Ru(0001) in contact with W$_{2}$C(101) / ML-r²SCAN+rVV10 (remark: this method failed a lab check) / ideal work of separation 4.73 J/m²
Cu$_{3}$Ni(OH)$_{6}$Cl$_{2}$ [R-3m, no. 166] / ML-r²SCAN+U / effective mass of electrons 16.2 m_e
Si3P4 [P-43m], at 300 K / ML-DFT-r2SCAN / lattice thermal conductivity without isotope scattering 38 W m-1 K-1
a-Ta–Ti–W–Zr–O (16.9 at.% Ta, 5 at.% Ti, 4.1 at.% W, 3.2 at.% Zr and 70.8 at.% O) / ML-DFT-r2SCAN (remark: a learned potential made the glass) / static dielectric constant 19.0
La$_{2}$SnO$_{4}$ [P3$_{1}$, no. 144], interstitial Ag / an ML model of the study of a defect (r²SCAN, against HSE06's band edges, with one trapped carrier's self-interaction removed) (remark: further charges may be stable) / E$_{f}$(defect) at E$_{F}$ = (E$_{V}$ + E$_{C}$)/2 for the most favorable chemical potentials 1.38 eV
MnTc$_{2}$O$_{4}$ [P2$_{1}$/m, no. 11] / ML-DFT-r2SCAN / estimated bandgap 0.12 eV
a-TeSe$_{9}$ / ML-r²SCAN+D3 (remark: a learned potential made the glass) / estimated band gap excluding tail states 1.46 eV
MgAl$_{2}$SiC$_{3}$(1 0 -1) [Pnma, no. 62] / ML-DFT-r2SCAN / E$_{surf}$ 1.76 J/m²